Estimates for ideal, clean interfaces

Al₃Sc(111) deposited on HfGeO₄(112) (scheelite type); surrogate r²SCAN+rVV10 (remark: this method failed a lab check: a work of adhesion's change between two substrates); work of separation W_sep 2.2 J/m²
YCrO₃(001) (Pnma) with a Cu₆Sn₅(001) (C2/c) overlayer; surrogate r²SCAN+rVV10 (remark: this method failed a lab check: work of separation); work of separation W_sep 1.1 J/m²
Pmmn RuB2(100) on P6/mmm YGa2(11-20); surrogate r²SCAN+rVV10; work of separation W_sep 2.7 J/m²
CaZrO₃(100) (Pnma) with a Mo(110) (Im3̄m) overlayer; surrogate r²SCAN+rVV10 (remark: this method failed a lab check: work of separation); work of separation W_sep 2.1 J/m²